Sb2Pd3O2 | ML-estimated melting point | 1199 K
Ba0.06Sr0.94Cu1.75P2 | ML-estimated melting point | 1317 K